Learned estimates of DFT results (not calculations).

formula  symmetry  method  remark  highest zone-center phonon [cm⁻¹]
copper thorium niobium oxide (CuTh2Nb3O12)  #81  ML-r2SCANh  without LO-TO splitting  830
lead mercury fluoride (PbHgF6)  #148  ML-r2SCAN+U  without LO-TO splitting  524
manganese gallium tantalum oxide (MnGaTaO6)  #102  ML-r2SCAN+U  without LO-TO splitting  844
Pb4MgS5  I4/m  ML-r2SCAN  without LO-TO splitting  236
Fe2O18Pb3S6  #10  ML-r2SCAN+U  without LO-TO splitting  1119
O7Se2Zn2  #8  ML-r2SCAN  without LO-TO splitting  910
scandium iron oxide (ScFeO3)  #156  ML-r2SCAN+U  without LO-TO splitting  680
As6Hf4O24Sr  #148  ML-r2SCAN  without LO-TO splitting  1013
Nb2RuPtSi2  P-1  ML-r2SCAN  without LO-TO splitting  419
YbCo7F16  C2  ML-r2SCAN+U  without LO-TO splitting  486
cadmium tin nitride  #42  ML-r2SCAN  without LO-TO splitting  671
Nb2O24P6SnZr  #146  ML-r2SCAN  without LO-TO splitting  1277